Machine-learning estimates, not calculations

surrogate r2SCAN+rVV10 run on Im-3m Cs(111) on a F-43m SiC(110) substrate (remark: this method failed a lab check: work of separation) finished: W_sep = 0.86 J/m²